Learned estimates of DFT results for possibly hypothetical materials (not first-principles results):

crystal & symmetry & functional & estimated band gap [eV] \\
\hline
rhombohedral NaHg$_3$PaO$_6$ & No. 167 & ML-HSE & 3.74 \\
Fr8K8Pb15RhCl48 & P-1 & ML-HSE & 2.12 \\